ML estimates for known or invented materials (not calculations).

When monoclinic Al2Ca2SiGeH2 (Cm, monoclinic) is calculated with ML-r2SCAN shifted to the HSE06 gap, the estimated E_onset − Eg is 0.79 eV.
When triclinic Zr2AlO6 (P-1, triclinic) is calculated with ML-r2SCAN+U shifted to the HSE06 gap, the estimated E_onset − Eg is 0.16 eV.
When trigonal HgGd2O4 (P-3m1, trigonal) is calculated with ML-r2SCAN+U shifted to the HSE06 gap, the estimated E_onset − Eg is 0.41 eV.
When orthorhombic SrB4Se7 (Pmn21, orthorhombic) is calculated with ML-r2SCAN shifted to the HSE06 gap, the estimated E_onset − Eg is 0.35 eV.
When monoclinic P5H13ClN2O2S (P21/m, monoclinic) is calculated with ML-r2SCAN+rVV10 shifted to the HSE06 gap, the estimated E_onset − Eg is 0.11 eV.
When rhombohedral calcium orthotellurate (Ca3TeO6) (R-3, rhombohedral) is calculated with ML-r2SCAN+U shifted to the HSE06 gap, the estimated E_onset − Eg is 0.57 eV.
We ran ML-r2SCAN+rVV10 shifted to the HSE06 gap on rhombohedral TaLi3Se3S (R3m, rhombohedral) and found that its estimated E_onset − Eg is 0.25 eV.
When monoclinic SnGa4O8 (C2/m, monoclinic) is calculated with ML-r2SCAN shifted to the HSE06 gap, the estimated E_onset − Eg is 0.39 eV.
We ran ML-r2SCAN shifted to the HSE06 gap+SOC on SrCaCdAs2 (Cmc21) and found that its estimated E_onset − Eg is 0.15 eV.
We ran ML-r2SCAN+rVV10 shifted to the HSE06 gap on monoclinic C14H18N4O2As2Si (C2, monoclinic) and found that its estimated E_onset − Eg is 0.05 eV.
We ran ML-r2SCAN shifted to the HSE06 gap on tetragonal Mo3Hf5O19 (I41md, tetragonal) and found that its estimated E_onset − Eg is 0.36 eV.
When monoclinic Na6Cl5F (C2/m, monoclinic) is calculated with ML-r2SCAN shifted to the HSE06 gap, the estimated E_onset − Eg is 0.02 eV.